# Predictions of a model fitted to DFT for real and hypothetical materials

Compound & Space group & Method & Cohesive energy with spin-orbit coupling [eV/atom] \\
\hline
Ba₃Rh₂Zn & No. 14 & ML-DFT-r2SCAN & 3.29 \\
CaRh₂As₂ & No. 129 & ML-DFT-r2SCAN & 4.53 \\
In₂Hf₃Y₂ & No. 65 & ML-DFT-r2SCAN & 4.70 \\
C2SnN & R-3m & ML-DFT-r2SCAN & 5.55 \\
Tm₂Au₂In & No. 127 & ML-DFT-r2SCAN & 4.47 \\
Mg₂CuAu₅ & No. 55 & ML-DFT-r2SCAN & 3.53 \\
Ti₄Au₇Sn₆ & No. 166 & ML-DFT-r2SCAN & 3.91 \\
La₃NiSn₂ & No. 62 & ML-DFT-r2SCAN & 4.48 \\
Ba₃Nb₂O₇ & No. 139 & ML-DFT-r2SCAN & 6.31 \\
Ti₂Sc₂AlBi & No. 122 & ML-DFT-r2SCAN & 4.11 \\
Hf8In4Ni8SbSe3 & I-42d & ML-DFT-r2SCAN & 5.04 \\
As₄Pd & No. 166 & ML-DFT-r2SCAN & 3.20 \\
Ru2Au & I4/mmm & ML-DFT-r2SCAN & 5.10 \\
Ni2Ir3Pt3 & Pmmm & ML-DFT-r2SCAN & 5.51 \\
Ta₂NbIn₂CuSnIr₃ & No. 2 & ML-DFT-r2SCAN & 5.62 \\
Pd₂WGe & No. 31 & ML-DFT-r2SCAN & 5.00 \\
Ba3CeGa6Cu2Pd3 & Pnma & ML-DFT-r2SCAN & 3.69 \\
Mg₃Pt₄Th₄ & No. 10 & ML-DFT-r2SCAN & 5.30 \\
La₃Bi₂S & No. 164 & ML-r2SCAN+rVV10 & 4.90 \\
La₂Y₄Ga₂Si₄IrAu₇ & No. 38 & ML-DFT-r2SCAN & 4.82 \\
Pt₄Fe₄Ga₃ & No. 191 & ML-DFT-r2SCAN & 4.68 \\
In₃₁MoTe₁₆S₃₂ & No. 8 & ML-r2SCAN+rVV10 & 3.25 \\
ZnMgPtO4 & Imma & ML-DFT-r2SCAN & 4.45 \\
MgTa₄Cu₅ & No. 123 & ML-DFT-r2SCAN & 5.08 \\